Values estimated by a neural network for real and hypothetical materials

compound	space group	case	functional	remark	result
LaNdO₃	Pnma	(001) face	ML-r2SCAN	-	surface energy 1.07 J/m2
Ru3Ag on amorphous SiO2	-	-	ML-r2SCAN	a learned potential made the glass	unrelaxed work of separation 0.43 J/m²
LaPd₂Al₄	P4₂/mnm	-	ML-r2SCAN	-	predicted band gap 0.00 eV
cubic LaZn (100)/orthorhombic GaO₂H (100)	-	-	ML-r2SCAN+rVV10	this method failed a lab check	work of separation 1.63 J/m²
Sr₂HfO₄	P4₂/ncm	Sn dopant on a Hf site (SnHf)	an ML model of the study of a defect (r2SCAN, against HSE06's band edges)	further charges may be stable	defect's formation energy in mid-gap, under the growth that favours it 0.17 eV
CoAl(110) on CaO(110) (rock salt structure)	-	-	ML-r2SCAN+rVV10 with HSE06 band edges	-	electron barrier 1.98 eV
SrTi₂O₄	I4₁/a	-	ML-r2SCANh	-	formation energy -3.21 eV/atom
MnNi6Ga5	Cmmm	-	ML-r2SCAN, quasi-harmonic to first order	-	mean linear thermal expansion at 300 K by r2SCAN 14.4 10⁻⁶/K
EuCu₂SiS₄	I4̄2m	Co dopant on a Si site (CoSi)	ML-HSE06	further charges may be stable	transition level above valence band (+1/0) 0.01 eV
TbSc₄In₄	P6₃/mmc	-	ML-r2SCAN	-	resistivity at 300 K 81 μΩ cm
MgVO(AsO₄)	P1̄	-	ML-r2SCAN	-	electronic permittivity by r2SCAN 4.31
LiBa₃Zn₂Ag₃As₆	R3	neutral vacant Ba site (VBa), Ba-rich	ML-r2SCAN	-	formation energy 4.65 eV